Machine-learning estimates, not calculations

Nb₃S₄(112̄0) [P6₃/m]/Pt₂Ge₃(001) [Pnma] by ML-estimated r2SCAN+rVV10 -> work of separation 1.46 J/m²
Mo₂C(010) [Pbcn]/Ta₂N(0001) [P3̄1m] by ML-estimated r2SCAN+rVV10 -> work of separation 5.6 J/m²